Machine-learning estimates (not simulated directly).

ML-HSE06 + SOC run on SiGe (Ge content 6.25%)/Si0.4375Ge0.5Sn0.0625 heterojunction, (001) orientation, at the in-plane lattice constant of Si0.375Ge0.625 (remark: this method failed a lab check) finished: conduction band lineup (Si0.4375Ge0.5Sn0.0625 measured from Si0.9375Ge0.0625) = 0.5 eV
ML-HSE06 + SOC run on Al0.5625Ga0.4375As0.3125Sb0.6875/InAs heterojunction, (001) orientation, at the in-plane lattice constant of GaSb (remark: this method failed a lab check) finished: conduction band lineup (InAs measured from Al0.5625Ga0.4375As0.3125Sb0.6875) = -1.1 eV